According to ML-r2SCAN meta-GGA, La3ZrCo8 (space group R3m, No. 160) has a modulus of elasticity in shear of 20.6 GPa. At the ML-r2SCAN meta-GGA level, SrLa2O4 (space group P1, No. 1) shows a modulus of elasticity in shear of 39.2 GPa. At the ML-r2SCAN meta-GGA level, NbPd6Al (space group P4/mmm, No. 123) shows a modulus of elasticity in shear of 87 GPa. At the ML-r2SCAN+rVV10 level, KScP2S6 (space group P-6m2, No. 187) shows a modulus of elasticity in shear of 10.8 GPa. At the ML-r2SCAN meta-GGA level, Sr3Mn2O7 (space group C2) shows a modulus of elasticity in shear of 72 GPa. At the ML-r2SCAN meta-GGA level, La3Ir7Ge2 (space group R-3m) shows a modulus of elasticity in shear of 74 GPa. At the ML-r2SCAN meta-GGA level, LaBiGeSe4 (space group P212121, No. 19) shows a modulus of elasticity in shear of 17.1 GPa. According to ML-r2SCAN meta-GGA, Fe2Co8Sn14Se7O (space group P21/m, No. 11) has a modulus of elasticity in shear of 45.8 GPa.